Within ML-r2SCAN+rVV10, ordered GaSb0.125As0.875 (P3m1, no. 156) is found to have a predicted electronic band gap of 0.41 eV.

Within ML-r2SCAN with HSE06 band edges, La_Na in Na3LiPt4As4S8 (P1, no. 1) (remark: further charges may be stable) is found to have a (0/-1) acceptor level above the valence band of 2.02 eV.

Within ML-r2SCAN, the (0001) surface of CaAuPd4Si2 (R-3m) is found to have a workfunction of 2.79 eV.

InMo2O7F (Pbcm, no. 57) was studied in ML-r2SCAN, where its K0 equals 81 GPa.

the WAg–a-SiO2 interface was studied in ML-r2SCAN (remark: a learned potential made the glass), where its work of separation with slabs frozen at the interface geometry equals 0.39 J/m².

Within ML-r2SCAN, a-AsTeS (atomic ratio As:Te:S = 19:7:74) (remark: a learned potential made the glass) is found to have a static relative permittivity εr of 7.8.

cesium rubidium yttrium telluride (Cs21Rb3Y8Te24) (P21, no. 4) was studied in ML-r2SCAN, where its r2SCAN high-frequency relative permittivity equals 3.87.

Within ML-r2SCAN, Sr4Zr5Zn8Sn3Ge8 (P-4m2) is found to have a Drude plasma energy ħΩ_p of 2.49 eV.

A (110) slab of aluminum bismuth antimonide (Al2BiSb) (P-4m2, no. 115) was studied in ML-r2SCAN+rVV10, where its ionization potential (IP) equals 4.81 eV.

Nd_Ca in calcium strontium arsenide (Ca2SrAs2) (Cmc21, no. 36) was studied in ML-HSE06 (remark: further charges may be stable; 4f levels left out), where its (+1/0) donor level above the valence band equals 1.81 eV.

Within ML-r2SCAN, NaLi2Zn2Ga3NiF18 (P21, no. 4) (remark: without LO-TO splitting) is found to have a maximum zone-center phonon frequency (no LO-TO splitting) of 615 cm^-1.

Within ML-r2SCAN, terbium niobium antimonide (TbNb6Sb6) (P6/mmm, no. 191) is found to have a modulus of rigidity (G) of 76 GPa.

Within ML-r2SCAN, potassium dysprosium fluoride (KDyF4) (P4/mmm, no. 123) (T = 300 K) is found to have a lattice thermal conductivity κ_pure of isotopically pure material of 4.8 W/mK.

Within ML-r2SCAN+rVV10 with HSE06 band edges, 1L PdS2 on a Nb2CS2 electrode (remark: this method failed a lab check) is found to have an Ec − EF at the interface of 1.51 eV.

Within ML-r2SCAN+rVV10 with HSE06 band edges, H_Se in lanthanum scandium chromium selenide (La2ScCrSe6) (P21/c, no. 14) (remark: further charges may be stable) is found to have a (+1/0) donor level above the valence band of 0.89 eV.

Within ML-r2SCAN, a-Sn–Mg–Zn–O (21.3 at.% Sn, 14.6 at.% Mg, 3.5 at.% Zn and 60.6 at.% O) (remark: a learned potential made the glass) is found to have a static relative permittivity εr of 13.4.